Rough figures, taken from calculations and perturbed at random.

Note on Mg incorporated on the Ti sublattice (Mg$_\text{Ti}$) in rutile TiO$_{2}$ (remark: sensitive to the host's soft mode): metastable transition level above valence band (-1/-2) with approximate HSE06 is 0.66 eV.
Method: approximate HSE06; property: metastable transition level above valence band (-2/-3); structure: a Hf–P defect pair (Hf$_\text{Si}$–P$_\text{Si}$) in β-Si$_{3}$N$_{4}$; value: about 4.39 eV.
The approximate r2SCAN prediction for the metastable transition level above valence band (+1/0) of a P–S defect pair (P$_\text{C}$–S$_\text{C}$) in cubic diamond (C) is 2.5 eV.
Our approximate r2SCAN estimate of the metastable transition level above valence band (+2/+1) for a Zr–H defect pair (Zr$_\text{La}$–H$_\text{i}$) in hexagonal La$_{2}$O$_{3}$ is about 3.5 eV.
Result for a Li–P defect pair (Li$_\text{Ga}$–P$_\text{N}$) in wurtzite GaN (P6$_{3}$mc, No. 186) (remark: Li_Ga–P_N(+4) can rearrange into a lower defect; Li_Ga–P_N(+4) has rearranged away from the named sites; Li_Ga–P_N can rearrange into a lower defect), approximate HSE06 level, metastable transition level above valence band (+4/+3): about 2.0 eV.
For a La–W defect pair (La$_\text{Hf}$–W$_\text{Hf}$) in ZrHfO$_{4}$ (Pc, No. 7, ordered alloy structure) (remark: some electrons of La_Hf–W_Hf(-4) may be the host's own), we find the approximate r2SCAN metastable transition level above valence band (-3/-4) to be 4.02 eV.
[approximate r2SCAN] The metastable transition level above valence band (+1/0) for a N–Y defect pair (N$_\text{O}$–Y$_\text{Zr}$) in monoclinic ZrO$_{2}$ (P2$_{1}$/c, No. 14) is 1.81 eV.
In the case of a Ga–Cu defect pair (Ga$_\text{Al}$–Cu$_\text{i}$) in alpha-Al$_{2}$O$_{3}$, the metastable transition level above valence band (+1/0) from approximate HSE06 is about 5.8 eV.
If you need the metastable transition level above valence band (+2/+1) for a S–Sn defect pair (S$_\text{O}$–Sn$_\text{Si}$) in α-quartz SiO$_{2}$ (P3$_{2}$21, No. 154), approximate r2SCAN gives 0.2 eV.
In the approximate HSE06 description of a F–F defect pair (F$_\text{N}$–F$_\text{N}$) in wurtzite GaN, the metastable transition level above valence band (+4/+3) is 1.3 eV.
For a Lu–S defect pair (Lu$_\text{Hf}$–S$_\text{O}$) in monoclinic HfO$_{2}$ (remark: a level of Lu_Hf–S_O may be missing), the approximate r2SCAN metastable transition level above valence band (+4/+3) is about 0.10 eV.
The table lists the approximate r2SCAN metastable transition level above valence band (-3/-4) for a Ta–H defect pair (Ta$_\text{Hf}$–H$_\text{i}$) in ZrHfO$_{4}$ (Pc, No. 7, ordered alloy structure) (remark: some electrons of Ta_Hf–H_i(-3) may be the host's own) as 4.4 eV.
The approximate HSE06 functional places the metastable transition level above valence band (0/-1) for a P–Y defect pair (P$_\text{Si}$–Y$_\text{Hf}$) in zircon-type HfSiO$_{4}$ at 6.7 eV.
The approximate HSE06 result for the metastable transition level above valence band (+1/0) of interstitial Cu in alpha-Al2O3 (R-3c) is 7.74 eV.
The approximate r2SCAN prediction for the metastable transition level above valence band (+5/+4) of Sn on Hf's site next to interstitial N in monoclinic HfO2 (P21/c) (remark: Sn_Hf–N_i(+5) may not be converged) is about -0.36 eV.
